Surrogate-model predictions

ML-HSE06 run on wurtzite AlN [P63mc], Na on Al's site next to interstitial N finished: defect-pair binding energy for Na_Al(0) + N_i(+2) → Na_Al–N_i(+2) = 2.62 eV
ML-HSE06 run on monoclinic HfO2, interstitial Ni atom and one La atom in place of a host Hf atom on neighbouring sites (remark: shallow levels aren't counted) finished: location of ε(-1/-2) above the valence band edge = 5.49 eV
ML-predicted HSE06 run on alpha-SnO [P4/nmm], Br at an O site next to substitutional Mn on the Sn sublattice finished: binding energy of the complex formed via Br_O(+1) + Mn_Sn(0) → Br_O–Mn_Sn(+1) = 0.21 eV
ML-predicted HSE run on C [Fd-3m], interstitial Li next to interstitial vanadium (V, which isn't a vacancy) (remark: shallow levels aren't counted) finished: transition level above valence band (+2/+1) = 2.05 eV
estimated DFT-HSE06 run on rutile titania, interstitial chlorine paired with interstitial vanadium finished: binding energy (positive if they attract) (Cl_i(0) + vanadium_i(+1) → Cl_i–vanadium_i(+1)) = 0.43 eV
ML-HSE06 run on monoclinic ZrO2 [P21/c], one S atom in place of a host O atom with interstitial Ni as its nearest neighbour (remark: shallow levels aren't counted) finished: depth of the -1/-2 level below the CBM = 0.17 eV
ML-predicted r2SCAN run on CdTe [F-43m], N migration by the interstitial mechanism, zinc-blende, charge +1 finished: kinetic barrier to long-range diffusion = 0.85 eV
ML-predicted HSE06 run on Al2O3, Bi_int [+5], θ-phase finished: diffusion barrier = 2.46 eV
ML-HSE06 run on zinc-blende ZnSe, vacancy on the Zn sublattice and F occupying one Se site on neighbouring sites finished: binding energy (positive if they attract) (Fermi level at the valence band's top) = 0.88 eV
surrogate r2SCAN run on Si [Fd-3m], Re_Si + V_Si complex in the -1 charge state, diamond-cubic finished: migration barrier = 2.06 eV
ML-HSE06 run on rhombohedral LaAlO3 [R-3c], Ge at a La site paired with interstitial Ni finished: energy released by the reaction Ge_La(+1) + Ni_i(+2) → Ge_La–Ni_i(+3) = 0.74 eV
ML-estimated HSE06 run on 4H-SiC, Cl on Si's site next to interstitial Na (remark: shallow levels aren't counted) finished: thermodynamic charge transition level (0/-1) from the valence band = 2.5 eV
ML-HSE06 run on Cu2O [Pn-3m], complex of Hf replacing a Cu atom and a Na atom at an interstitial site finished: binding energy (positive if they attract) (Hf_Cu(0) + Na_i(+1) → Hf_Cu–Na_i(+1)) = 0.15 eV
estimated HSE06 run on wurtzite GaN [P63mc], vacancy left by a missing Ga atom and Mg occupying one Ga site on neighbouring sites finished: binding energy (attraction positive) for Mg_Ga(-1) + v_Ga(-3) → Mg_Ga–v_Ga(-4) = -1.33 eV
ML-HSE06 run on α-quartz GeO2 [P3121], S on O's site next to a vacancy of O finished: pair binding energy at total charge +3 = -0.55 eV
surrogate HSE06 run on hexagonal La2O3, +3 state of the interstitial P atom finished: migration barrier = 1.85 eV
ML-r2SCAN run on Rh, Rh-site F with an adjacent Rh vacancy, fcc finished: kinetic barrier to long-range diffusion = 1.14 eV
ML-HSE06 run on α-quartz SiO2, Al at a Si site paired with interstitial Be (remark: shallow levels aren't counted) finished: +1/-1 ionization level above the VBM = 6.19 eV
estimated HSE06 run on Hf0.5Zr0.5O2 in hafnia's polar orthorhombic form, with Hf and Zr in alternate (001) planes, substitutional W on the Hf site adjacent to Al substituting for Zr (remark: shallow levels aren't counted) finished: location of ε(-4/-5) above the valence band edge = 5.4 eV
estimated HSE06 run on zinc-blende GaAs, Na occupying one Ga site paired with the Cl interstitial at nearest-neighbour distance finished: complex binding energy with E_F at mid-gap = 1.21 eV
surrogate HSE06 run on GaP, C in interstitial configuration with charge -2, zinc-blende finished: migration barrier = 1.31 eV
ML-HSE06 run on zircon (ZrSiO4), Nb_Si-Zn_Si complex (remark: shallow levels aren't counted) finished: energy of the +2/+1 transition above the valence band top = 0.19 eV
surrogate HSE06 run on InGaZnO4 [P2/m], 1NN complex of the Ti_Zn substitutional defect with the Ti_In substitutional defect, an ordered alloy finished: fixed-charge binding energy for Ti_In(+1) + Ti_Zn(+2) → Ti_In–Ti_Zn(+3) = -0.43 eV
surrogate HSE06 run on bixbyite In2O3, B on In's site next to Zr on In's site (remark: shallow levels aren't counted) finished: +2/+1 thermodynamic level (from VBM) = 0.42 eV
estimated HSE06 run on beta-Ga2O3 [C2/m], Be on the Ga site paired with an extra, interstitial F atom (remark: shallow levels aren't counted) finished: (-1/-2) level measured from the valence band maximum = 2.2 eV
surrogate HSE06 run on 2H-WSe2 [P63/mmc, No. 194], vanadium at an interstitial site adjacent to Sn on the W site finished: association energy (positive means attraction) for (Sn(W)-vanadium(i))^{×} formed from Sn(W)′′ + vanadium(i)^{••} = 1.71 eV
ML-HSE06 run on MgO [Fm-3m], complex of a Fe atom occupying a Mg site and a S_O substitution (remark: shallow levels aren't counted) finished: transition level above valence band (0/-1) = 5.93 eV
surrogate HSE06 run on zinc-blende InP [F-43m], As at an In site paired with an extra, interstitial Mn atom (remark: shallow levels aren't counted) finished: ε(+2/+1) measured down from the conduction band edge = 0.97 eV
surrogate r2SCAN run on zinc-blende ZnTe, interstitial Co atoms, q = +1 finished: energy barrier for diffusion (excluding formation) = 0.49 eV
ML-predicted r2SCAN run on rutile SnO2, vacancy-mediated I_O (V_O partner) in charge state +3 finished: migration enthalpy = 2.46 eV
ML-HSE06 run on c-BN, P_N-Re_B pair finished: fixed-charge binding energy for P_N(0) + Re_B(+2) → P_N–Re_B(+2) = 0.29 eV
estimated HSE06 run on cubic Y2O3 [Ia-3], Na occupying one Y site with Zn substituting for Y as its nearest neighbour finished: neutral binding energy = 1.21 eV